Properties predicted by machine learning for known or invented materials (not first-principles results)

Q: What does ML-HSE give for a Sb-for-Sn substitution (Sb(Sn)) in tetragonal SnCd2SiP4 [#82] (remark: further charges may be stable)?
A: The transition level below conduction band (+1/0) is 0.5 eV.